triclinic Rb2La4O7 (P-1) / ML-r²SCAN / estimated gap slope with log volume: -2.0 eV